Crystal; Functional; Remark; Density [g/cm³]
B25.2Sr22.3O37.3N15.2 glass; ML-r²SCAN+rVV10; a learned potential made the glass; 3.60
amorphous Ta75Sc25 oxide; ML-r²SCAN+rVV10; a learned potential made the glass; 7.04